{"compound": "monoclinic Rh₃In₄", "space_group": "No. 12", "method": "ML-DFT (r2SCAN)", "reflectance (633 nm) [%]": 54.6}
{"compound": "rhombohedral Pd₃Ru₄Co", "space_group": "No. 166", "method": "ML-DFT (r2SCAN)", "reflectance (633 nm) [%]": 77.4}
{"compound": "tetragonal AlPd₅La", "space_group": "No. 123", "method": "ML-DFT (r2SCAN)", "reflectance (633 nm) [%]": 51.8}
{"compound": "Y6GaSe5", "space_group": "C2/m", "method": "ML-DFT (r2SCAN)", "reflectance (633 nm) [%]": 31.9}
{"compound": "orthorhombic MgLiIn₅", "space_group": "No. 42", "method": "ML-DFT (r2SCAN)", "reflectance (633 nm) [%]": 86.6}
{"compound": "orthorhombic Cu₃Te₂S", "space_group": "No. 43", "method": "ML-DFT (r2SCAN)", "reflectance (633 nm) [%]": 67.7}
{"compound": "tetragonal Y₉Mg₁₀Cu₅Ir₆Rh₃", "space_group": "No. 123", "method": "ML-DFT (r2SCAN)", "reflectance (633 nm) [%]": 60.1}
{"compound": "orthorhombic Dy₂Y₃Mg₇In₉Si₃", "space_group": "No. 47", "method": "ML-DFT (r2SCAN)", "reflectance (633 nm) [%]": 61.1}
{"compound": "tetragonal Hf₄Co₃Fe₁₆", "space_group": "No. 123", "method": "ML-DFT (r2SCAN)", "reflectance (633 nm) [%]": 58.0}
{"compound": "orthorhombic BaCa₂Sc₆Sn₂Ge₄", "space_group": "No. 58", "method": "ML-DFT (r2SCAN)", "reflectance (633 nm) [%]": 47.0}
{"compound": "hexagonal SrYGe₁₄", "space_group": "No. 187", "method": "ML-DFT (r2SCAN)", "reflectance (633 nm) [%]": 61.7}
{"compound": "orthorhombic Ba₂Zn₅In₅", "space_group": "No. 38", "method": "ML-DFT (r2SCAN)", "reflectance (633 nm) [%]": 66.5}
{"compound": "orthorhombic Sr₂Pt₂Au", "space_group": "No. 64", "method": "ML-DFT (r2SCAN)", "reflectance (633 nm) [%]": 44.1}
{"compound": "trigonal Nb₄Cu₂Ni₅Pd₆", "space_group": "No. 147", "method": "ML-DFT (r2SCAN)", "reflectance (633 nm) [%]": 60.2}
{"compound": "tetragonal Sc₂Ba₂Ta", "space_group": "No. 127", "method": "ML-DFT (r2SCAN)", "reflectance (633 nm) [%]": 53.7}
{"compound": "orthorhombic CaLaYGa", "space_group": "No. 65", "method": "ML-r²SCAN+rVV10", "reflectance (633 nm) [%]": 57.9}
{"compound": "tetragonal Sr₂InNi₂SnRh₂", "space_group": "No. 139", "method": "ML-DFT (r2SCAN)", "reflectance (633 nm) [%]": 55.9}
{"compound": "tetragonal Nb₂NiSi₅", "space_group": "No. 139", "method": "ML-DFT (r2SCAN)", "reflectance (633 nm) [%]": 53.3}
{"compound": "tetragonal La₂Ga₄P₃", "space_group": "No. 119", "method": "ML-DFT (r2SCAN)", "reflectance (633 nm) [%]": 51.7}
{"compound": "monoclinic La₆AsSn₃Se₂", "space_group": "No. 12", "method": "ML-r²SCAN+rVV10", "reflectance (633 nm) [%]": 33.2}
{"compound": "orthorhombic Y₆Mg₅Cu", "space_group": "No. 65", "method": "ML-DFT (r2SCAN)", "reflectance (633 nm) [%]": 53.5}
{"compound": "hexagonal Gd₄Ag₄Te₉As₂O₄", "space_group": "No. 187", "method": "ML-DFT (r2SCAN)", "reflectance (633 nm) [%]": 36.1}
{"compound": "orthorhombic TaNb₂Ga₆", "space_group": "No. 21", "method": "ML-DFT (r2SCAN)", "reflectance (633 nm) [%]": 51.4}
{"compound": "Ti4Fe3Hg3", "space_group": "Pm", "method": "ML-DFT (r2SCAN)", "reflectance (633 nm) [%]": 53.9}
{"compound": "BaCa4", "space_group": "R-3m", "method": "ML-DFT (r2SCAN)", "reflectance (633 nm) [%]": 70.1}
{"compound": "orthorhombic TiTaNb₆", "space_group": "No. 38", "method": "ML-DFT (r2SCAN)", "reflectance (633 nm) [%]": 57.3}
{"compound": "Lu5ScSe6", "space_group": "C2/m", "method": "ML-r²SCAN+rVV10", "reflectance (633 nm) [%]": 72.7}
{"compound": "orthorhombic TiCu₂Ba₃", "space_group": "No. 42", "method": "ML-DFT (r2SCAN)", "reflectance (633 nm) [%]": 54.6}
{"compound": "rhombohedral Zr₂TaAg₃I₃", "space_group": "No. 166", "method": "ML-DFT (r2SCAN)", "reflectance (633 nm) [%]": 38.3}
{"compound": "ScHfV2In2", "space_group": "I4mm", "method": "ML-DFT (r2SCAN)", "reflectance (633 nm) [%]": 52.5}
{"compound": "orthorhombic Ca₂Zn₄CdSn₂Au₂", "space_group": "No. 47", "method": "ML-DFT (r2SCAN)", "reflectance (633 nm) [%]": 59.7}
{"compound": "Te6Mg5Cu", "space_group": "Cmmm", "method": "ML-DFT (r2SCAN)", "reflectance (633 nm) [%]": 14.6}